amorphous Al51Ta20La19Si10 oxide / ML-r2SCAN meta-GGA (remark: a learned potential made the glass) / estimated bandgap energy with band tails included 4.11 eV
In0.3125Al0.0625Ga0.625P/AlxGa1−xP (x = 0.5) heterostructure, pseudomorphic on AlAs(001) / ML-HSE06 + spin-orbit coupling (remark: this method failed a lab check) / VBO (first layer relative to the second layer) 0.14 eV